Approximate values: calculated results with some random noise added.

In approximate HSE06 with spin–orbit coupling, the hole barrier from the first layer into the second associated with the InAs1−xPx (x = 0.1875)/GaAs1−xSbx (x = 0.75) heterojunction grown on GaAs0.25Sb0.75(001) is about -0.25 eV.
In the case of interfacial Ge occupying Al or Ga lattice sites in the AlAs/GaAs(001) heterostructure (areal density 1.56 × 10¹⁴ cm⁻²), the segregation energy (from the interior of GaAs) from approximate DFT-r2SCAN is -0.01 eV.
In the approximate r²SCAN+rVV10 with HSE06 band edges description of YF3(010)/SiB3(010), the valence offset (film less substrate) is -5.81 eV.
Based on approximate DFT-HSE06, the migration barrier (in all three dimensions) for Cl migration by the interstitial mechanism in SrTiO3 (I4/mcm, tetragonal, charge -1) is estimated at about 1.37 eV.
Next is AlAs0.3125P0.6875/GaP on AlAs0.3125P0.6875(001), where approximate HSE06 with spin–orbit coupling puts the hole barrier from the first layer into the second at about -0.65 eV.
For the (Mg_Cu + N_O) complex in Cu2O (copper(I) oxide) (Pn-3m) (remark: Mg_Cu–N_O(0) has rearranged away from the named sites), the binding energy (positive if they attract) (between neutral defects) at the approximate DFT-HSE06 level of theory is about 1.68 eV.
Checked the approximate DFT-r2SCAN segregation energy (from the interior of Si) for H_i at the Si0.5Ge0.5/Si(001) heterointerface (areal density 1.69 × 10¹⁴ cm⁻²) (remark: the alloy is an ordered stand-in) and got about 0.0 eV.
Approximate DFT-r2SCAN predicts the top of the highest hop in which the guest moves for Re migration by the vacancy mechanism in Ta (Im-3m, bcc, on Ta's site, paired with a vacancy of Ta) to be about 2.32 eV.
